ML-r2SCAN and r2SCAN+rVV10 gives ordered Mg0.5Cd0.5Te (space group #115) an ε∞ of 6.06.

ML-HSE gives MgBi2NiO5 (space group #71) an ε∞ of 5.36.

ML-r2SCAN+U predicts that BaMoO4 (space group I41/a) has an ε∞ of 3.40.

ML-r²SCAN gives BaMn3S4 (space group #193) an ε∞ of 6.12.

ML-HSE predicts that SrTiCl6 (space group #225) has an ε∞ of 3.09.

ML-r²SCAN predicts that ScRhF6 (space group #148) has an ε∞ of 2.82.

ML-HSE predicts that Sm3(BO3)S3 (space group P-1) has an ε∞ of 5.18.

ML-r²SCAN gives AcSnS3 (space group #14) an electronic part of the relative permittivity at the r²SCAN level of 6.33.

ML-r²SCAN predicts that MnSc2Se4 (space group #12) has an electronic part of the relative permittivity at the r²SCAN level of 8.4.

ML-HSE gives Cu2CdSiTe4 (space group #31) an ε∞ of 8.8.

ML-HSE gives Sr2HfZrV4O16 (space group C2/c) an ε∞ of 3.59.

ML-HSE gives NaSbO3 (space group Cmcm) an ε∞ of 3.29.

ML-HSE predicts that BaZrGe3O9 (space group #188) has an ε∞ of 2.97.

ML-r²SCAN gives K2SbCl3F2 (space group #19) an ε∞ of 2.72.

ML-HSE predicts that CaCo2F6 (space group P-1) has an ε∞ of 2.28.

ML-HSE predicts that BeCd3Te4 (space group #215) has an ε∞ of 7.14.